Estimated by a model fitted to DFT

{"compound": "orthorhombic Na2S5(001) covered by cubic ZnS(110)", "method": "estimated r2SCAN+rVV10", "work of separation [J/m²]": 0.45}
{"compound": "Fm-3m ThN(110) on I23 Bi12GeO20(110)", "method": "estimated r2SCAN+rVV10", "remark": "this method failed a lab check: work of separation", "work of separation [J/m²]": 3.11}